All results below come from a machine-learned surrogate that estimates what the named method would give; none is a calculation or measurement. Some random noise has been added.

Within the surrogate r2SCAN approximation, the segregation energy (best interface site versus semiconductor bulk, negative values favour pile-up) for an interface between CaGe2 (CaSi2 type) and Si(111) containing the W interstitial (remark: an idealized interface) takes the value -0.6 eV.
According to surrogate r2SCAN, the minimum segregation energy (interface minus semiconductor interior, at the most favourable site) for the Nb interstitial where TaGe2 meets Si(001) (remark: an idealized interface) equals -2.20 eV.
Surrogate r2SCAN interfacial segregation energy for Zn occupying one Si site sitting between the Sr (fcc) film and the Si(111) surface (remark: an idealized interface): about -1.3 eV.
The surrogate r2SCAN functional places the segregation energy (final minus initial energy as the dopant leaves the semiconductor interior for the best interface site) for an interstitial Cu atom at the boundary between Ge(001) and a film of Ni2Si (remark: an idealized interface) at -1.6 eV.
Density functional theory with surrogate r2SCAN puts the dopant segregation energy (positive if the dopant prefers the semiconductor interior to every interface site) for the P_Ge substitutional defect sitting between the Au film and the Ge(111) surface (remark: an idealized interface) at -0.79 eV.
[surrogate r2SCAN] The energy of segregation (dopant at the optimal interface site minus dopant in the semiconductor) for one F atom in an interstitial position where RhGe meets Si(001) (remark: an idealized interface) is -2.25 eV.
For Ti at an interstitial site at the junction of CoSi2 and SiGe(001) (remark: an idealized interface), the dopant segregation energy at the surrogate r2SCAN level of theory is -3.4 eV.
